Machine-learning estimates for known or invented materials (not first-principles results).

ML-r2SCAN+rVV10 run on LiYS2 in P-3m1, at 300 K finished: frequency at 50% cumulative lattice thermal conductivity = 77.6 cm⁻¹
ML-DFT-r2SCAN run on InGe7B3S7O34 in No. 7, at 300 kelvin finished: frequency at 50% cumulative lattice thermal conductivity = 40.5 cm⁻¹
ML-DFT-r2SCAN run on wurtzite-stannite Cu2HgSiS4, at 300 kelvin finished: frequency at 50% cumulative lattice thermal conductivity = 25.6 cm⁻¹
ML-r2SCAN+rVV10 run on Sr4SnTe5 in No. 79, at 300 kelvin finished: frequency at 50% cumulative lattice thermal conductivity = 43.7 cm⁻¹
ML-DFT-r2SCAN run on Na8Al2Si2W2O17 in No. 119, at 300 kelvin finished: frequency at 50% cumulative lattice thermal conductivity = 53.3 cm⁻¹
ML-r2SCAN+U run on Cd3Ga7O13Cl in No. 9, at 300 kelvin finished: frequency at 50% cumulative lattice thermal conductivity = 42.8 cm⁻¹
ML-DFT-r2SCAN run on ThSc4O8 in No. 15, at 300 kelvin finished: frequency at 50% cumulative lattice thermal conductivity = 60.4 cm⁻¹
ML-DFT-r2SCAN run on BeH2 in No. 72, at 300 kelvin finished: frequency at 50% cumulative lattice thermal conductivity = 145 cm⁻¹
ML-DFT-r2SCAN run on Sr2ZrTiO6 in P21/c, at 300 K finished: frequency at 50% cumulative lattice thermal conductivity = 113 cm⁻¹
ML-DFT-r2SCAN run on Y2ZrO5 in No. 62, at 300 kelvin finished: frequency at 50% cumulative lattice thermal conductivity = 71.1 cm⁻¹
ML-DFT-r2SCAN run on Mg4B6O12S in No. 217, at 300 kelvin finished: frequency at 50% cumulative lattice thermal conductivity = 84.6 cm⁻¹
ML-r2SCAN+rVV10 run on Ge2SeS in Pmn21, at 300 K finished: frequency at 50% cumulative lattice thermal conductivity = 54.7 cm⁻¹
ML-r2SCAN+U run on Ca2VSbO6 in No. 11, at 300 kelvin finished: frequency at 50% cumulative lattice thermal conductivity = 77.9 cm⁻¹
ML-DFT-r2SCAN run on Tl2BiMnO6 in No. 2, at 300 kelvin finished: frequency at 50% cumulative lattice thermal conductivity = 42.3 cm⁻¹
ML-DFT-r2SCAN run on Sr2YErAg2O6 in P21/m, at 300 K finished: frequency at 50% cumulative lattice thermal conductivity = 44.2 cm⁻¹
ML-r2SCAN+U+rVV10 run on Cs3CrCdBi2I6Cl6 in No. 7, at 300 kelvin finished: frequency at 50% cumulative lattice thermal conductivity = 19.4 cm⁻¹
ML-DFT-r2SCAN run on PtIrF6 in R-3, at 300 K finished: frequency at 50% cumulative lattice thermal conductivity = 53.9 cm⁻¹
ML-DFT-r2SCAN run on GeCdAlS3 in No. 8, at 300 kelvin finished: frequency at 50% cumulative lattice thermal conductivity = 33.9 cm⁻¹
ML-r2SCAN+U run on NaLaGe2O6 in No. 15, at 300 kelvin finished: frequency at 50% cumulative lattice thermal conductivity = 50.1 cm⁻¹
ML-DFT-r2SCAN run on ordered Mg0.75Hg0.25S in No. 215, at 300 kelvin finished: frequency at 50% cumulative lattice thermal conductivity = 71.1 cm⁻¹
ML-DFT-r2SCAN run on BaTe4O6 in No. 123, at 300 kelvin finished: frequency at 50% cumulative lattice thermal conductivity = 39.4 cm⁻¹
ML-DFT-r2SCAN run on Na2CaHfF8 in I-4, at 300 K finished: frequency at 50% cumulative lattice thermal conductivity = 49.9 cm⁻¹
ML-DFT-r2SCAN run on AgAlSiS4 in No. 13, at 300 kelvin finished: frequency at 50% cumulative lattice thermal conductivity = 33.1 cm⁻¹
ML-DFT-r2SCAN run on CuZn3O3 in I213, at 300 K finished: frequency at 50% cumulative lattice thermal conductivity = 43.4 cm⁻¹